README: all listed values are machine-learned estimates of what the stated method would give and should not be cited as calculations or measurements. Some random noise has been added.

Based on surrogate HSE06, the pairing energy (isolated neutral defects minus neutral pair, positive if bound) for the Ga-on-Sc substitution paired with Hf substituting for Sc at nearest-neighbour distance in Sc2O3 (Ia-3) is estimated at 0.6 eV.
For the binding energy (energy released when two neutral defects form a neutral pair) of an extra Zn atom on the monolayer and a vacant Mo site side by side in monolayer MoSe2, surrogate HSE06 yields 3.7 eV.
In the surrogate HSE06 description of substitutional S on the O site and one Hf atom in place of a host Mg atom on neighbouring sites in MgO (Fm-3m), the binding energy (energy released when two neutral defects form a neutral pair) is -0.3 eV.
Turning to the 1NN complex of one H atom in an interstitial position with Br substituting for O in wurtzite ZnO, the surrogate HSE06 pair binding strength (energy by which the neutral pair lies below its separate neutral constituents) amounts to about -0.1 eV.
In this work, the binding energy (energy released when two neutral defects form a neutral pair) for Cu occupying one Cd site next to the Ag interstitial in CdTe (F-43m) at the surrogate HSE06 level is 1.3 eV.
The predicted pair binding energy (energy of the isolated neutral defects minus that of the neutral pair) for an interstitial Al atom paired with Bi at a site normally held by O at nearest-neighbour distance in θ-Al2O3, using surrogate HSE06, is 2.9 eV.
